Estimated by a model fitted to DFT

{"formula": "SiGe, ordered as zinc blende (the real alloy is random)", "case": "Ag on Si's site next to interstitial C", "xc": "ML-HSE06", "binding energy (Fermi level at the valence band's top) [eV]": 0.86}
{"formula": "bixbyite In2O3", "case": "lanthanum on the indium site next to a La_In substitution", "xc": "ML-HSE06", "remark": "shallow levels aren't counted", "(+1/0) level measured from the valence band maximum [eV]": 0.49}
{"formula": "zinc-blende GaP", "case": "complex of Ca in place of one Ga atom and an extra, interstitial F atom", "xc": "ML-HSE06", "association energy for Ca_Ga(-1) + F_i(+1) → Ca_Ga–F_i(0) [eV]": 0.87}
{"formula": "α-quartz SiO2", "case": "iron on the silicon site paired with germanium on the silicon site", "xc": "estimated HSE06", "remark": "shallow levels aren't counted", "transition level for +1/0 relative to the VBM [eV]": 0.89}
{"formula": "θ-Al2O3", "sg": "C2/m", "case": "interstitial Mn and Br at a site normally held by O on neighbouring sites", "xc": "ML-estimated HSE06", "remark": "shallow levels aren't counted", "+1/0 level, VBM-referenced [eV]": 5.65}
{"formula": "HfO2", "sg": "Pca21", "case": "nearest-neighbour configuration of an extra Be atom between lattice sites and the La-on-Hf substitution", "xc": "surrogate HSE06", "reaction energy gain for La_Hf(0) + Be_i(+2) → La_Hf–Be_i(+2) [eV]": 0.24}
{"formula": "diamond cubic Si", "sg": "Fd-3m", "case": "N_Si-Mn_i complex", "xc": "ML-estimated HSE06", "binding energy in the neutral charge state [eV]": 2.29}
{"formula": "4H-SiC", "sg": "P63mc", "case": "Sc on Si's site next to interstitial O", "xc": "ML-predicted HSE06", "fixed-charge binding energy for Sc_Si(-1) + O_i(0) → Sc_Si–O_i(-1) [eV]": 0.73}
{"formula": "HfZrO4", "sg": "Pc", "case": "Sb at a site normally held by Hf with the Y_Hf substitutional defect as its nearest neighbour, an ordered alloy", "xc": "ML-estimated HSE06", "remark": "shallow levels aren't counted", "0/-2 level, VBM-referenced [eV]": 4.08}
{"formula": "zinc-blende GaAs", "case": "B on Ga's site next to F on As's site", "xc": "estimated HSE06", "remark": "shallow levels aren't counted", "0/-2 charge-state transition energy above the VBM [eV]": 1.31}
{"formula": "hexagonal GaN", "case": "Hf substituting for Ga paired with In substituting for Ga", "xc": "ML-estimated HSE06", "binding energy for all-neutral constituents [eV]": 0.02}
{"formula": "wurtzite ZnO", "sg": "P63mc", "case": "Hf on Zn's site next to interstitial vanadium (V, which isn't a vacancy)", "xc": "ML-HSE06", "remark": "shallow levels aren't counted", "charge-state transition level (+5/+4) under the CBM [eV]": 1.94}
{"formula": "bixbyite Y2O3", "case": "arsenic on the yttrium site paired with a beryllium atom occupying an yttrium site", "xc": "ML-predicted HSE06", "complex binding energy for total charge -1 [eV]": 0.69}
{"formula": "CaF2", "sg": "Fm-3m", "case": "substitutional Na on the Ca site in the first coordination shell of Cl occupying one F site", "xc": "ML-estimated HSE06", "remark": "shallow levels aren't counted", "0/-1 charge-state transition energy above the VBM [eV]": 2.56}
{"formula": "Ge", "sg": "Fd-3m", "case": "-2 state of interstitial O atoms, diamond-cubic", "xc": "surrogate r2SCAN", "migration barrier [eV]": 1.3}
{"formula": "bulk hexagonal BN", "case": "+2 state of interstitially diffusing Cr", "xc": "ML-estimated r2SCAN", "migration enthalpy [eV]": 0.5}